Within ML-r²SCAN, Y2Sc4Si6O21 (C2/m) (remark: without LO-TO splitting) is found to have a highest-frequency Γ mode without LO–TO splitting of 1113 cm⁻¹.